Predictions of a model fitted to DFT for possibly hypothetical materials:

KGdMo₂O₈ (space group #15)
functional: ML-r2SCAN and HSE06
ε_inf: 3.9

LiLaYGe₃C₂N₉ (space group #60)
functional: ML-DFT-HSE06
ε_inf: 4.4

Mg₂BeZn₄CdSe₈ (space group #1)
functional: ML-DFT-HSE06
ε_inf: 5.5

RbIO3 (space group R3m)
functional: ML-DFT-HSE06
ε_inf: 3.1

Ag3AsS4 (space group I-42m)
functional: ML-DFT-r2SCAN
optical dielectric constant calculated with r2SCAN: 7.9

ordered Mg₂.₈₇₅Hg₀.₁₂₅SiO₅ (space group #3)
functional: ML-DFT-r2SCAN
optical dielectric constant calculated with r2SCAN: 2.9

Mn4Te3Se (space group P-6m2)
functional: ML-DFT-r2SCAN
ε_inf: 11

Be5S3Se2 (space group I-4m2)
functional: ML-DFT-r2SCAN
optical dielectric constant calculated with r2SCAN: 5.2